A fitted model's guesses for known or invented materials:

When a neutral Ag vacancy in HfAg3 in P4/nmm (Ag-rich) is calculated with ML-DFT (r2SCAN), the defect formation energy is 0.9 eV. We ran ML-DFT (r2SCAN) on the neutral Cu vacancy in wurtzite-stannite Cu<sub>2</sub>CdSiS<sub>4</sub> (under copper-rich conditions) and found that its defect formation energy is 0.5 eV. When the neutral Sb vacancy in TaSb<sub>8</sub>Au<sub>3</sub> in Pa-3 (under antimony-rich conditions) is calculated with ML-DFT (r2SCAN), the defect formation energy is 1.5 eV. We ran ML-DFT (r2SCAN) on a neutral S vacancy in Na2CeInS4 in P2/m (S-rich) and found that its defect formation energy is 3.1 eV. We ran ML-r2SCAN+rVV10 on the neutral Cl vacancy in LiGaCl<sub>4</sub> (lithium tetrachlorogallate) in P2<sub>1</sub>/c (under chlorine-rich conditions) and found that its defect formation energy is 3.1 eV. When the neutral Mg vacancy in PrMgCu<sub>2</sub> in P6<sub>3</sub>/mmc (under magnesium-rich conditions) is calculated with ML-DFT (r2SCAN), the defect formation energy is 1.5 eV. We ran ML-DFT (r2SCAN) on the neutral B vacancy in W<sub>2</sub>B (ditungsten boride) in I4/mcm (under boron-rich conditions) and found that its defect formation energy is 2.0 eV. We ran ML-DFT (r2SCAN) on a neutral Zn vacancy in Be2ZnCo10Os2Pt2 in P4mm (Zn-rich) and found that its defect formation energy is 1.8 eV. When a neutral Te vacancy in ScSbTe3 in R3m (Te-rich) is calculated with ML-r2SCAN+rVV10, the defect formation energy is 1.9 eV. We ran ML-r2SCAN+U on the neutral O vacancy in KNaNi<sub>2</sub>O<sub>4</sub> in P2<sub>1</sub>/c (under oxygen-rich conditions) and found that its defect formation energy is 2.0 eV. We ran ML-DFT (r2SCAN) on the neutral Al vacancy in HoAlO<sub>3</sub> (holmium aluminate) in C2/c (under aluminum-rich conditions) and found that its defect formation energy is 12.0 eV. We ran ML-DFT (r2SCAN) on the neutral Ba vacancy in BaZn<sub>2</sub>F<sub>6</sub> in C2/m (under barium-rich conditions) and found that its defect formation energy is 13.5 eV. When a neutral C vacancy in Zr2Ta2CuC in P1 (C-rich) is calculated with ML-DFT (r2SCAN), the defect formation energy is 2.9 eV. When the neutral Sr vacancy in Sr<sub>2</sub>BiInS<sub>5</sub> in Cmc2<sub>1</sub> (under strontium-rich conditions) is calculated with ML-r2SCAN+rVV10, the defect formation energy is 6.9 eV. When a neutral Ni vacancy in Zr3Al6Ni3Ge9B2 in Pnc2 (Ni-rich) is calculated with ML-DFT (r2SCAN), the defect formation energy is 1.6 eV. When the neutral Tc vacancy in Tc<sub>2</sub>N in P6<sub>3</sub>/mmc (under technetium-rich conditions) is calculated with ML-DFT (r2SCAN), the defect formation energy is 1.9 eV. When a neutral O vacancy in Y3LuO6 in Ia-3 (O-rich) is calculated with ML-DFT (r2SCAN), the defect formation energy is 7.0 eV. We ran ML-DFT (r2SCAN) on the neutral Ga vacancy in GaAl<sub>2</sub> in Pnma (under gallium-rich conditions) and found that its defect formation energy is 0.3 eV. We ran ML-DFT (r2SCAN) on the neutral N vacancy in Sc<sub>2</sub>(SiN<sub>2</sub>)<sub>3</sub> in R-3c (under nitrogen-rich conditions) and found that its defect formation energy is 4.3 eV. When a neutral N vacancy in Hf9C2N4 in P-3c1 (N-rich) is calculated with ML-DFT (r2SCAN), the defect formation energy is 3.7 eV. We ran ML-DFT (r2SCAN) on a neutral N vacancy in KB4C2N3 in P-1 (N-rich) and found that its defect formation energy is 7.2 eV. We ran ML-r2SCAN+U on a neutral O vacancy in Li3Mn2NbO6 in Fddd (O-rich) and found that its defect formation energy is 5.9 eV. When the neutral Ir vacancy in Fe<sub>4</sub>Ir<sub>4</sub>Rh<sub>4</sub>ScSb<sub>3</sub> in P-43m (under iridium-rich conditions) is calculated with ML-DFT (r2SCAN), the defect formation energy is 0.0 eV. We ran ML-DFT (r2SCAN) on the neutral O vacancy in V<sub>5</sub>Sc<sub>3</sub>O<sub>8</sub> in Im-3m (under oxygen-rich conditions) and found that its defect formation energy is 6.0 eV.